Machine-learning estimates, not calculations

Compound & Functional & Remark & Work of separation [J/m²] \\
\hline
P4₂/nmc ZrO₂(101) on Fm-3m Li₂Se(111) & ML-r²SCAN+rVV10 & - & 0.65 \\
I4₁/amd Sn(110) on Fm-3m Ca(100) & ML-r²SCAN+rVV10 & - & 1.84 \\
P4/mbm YB₄(100) on P-3m1 Ge₂As₂Te₅(0001) & ML-r²SCAN+rVV10 & this method failed a lab check: work of separation & 1.87 \\
P6₃/mmc Sr(0001) on Cmcm SnSe(010) & ML-r²SCAN+rVV10 & this method failed a lab check: work of separation & 1.09 \\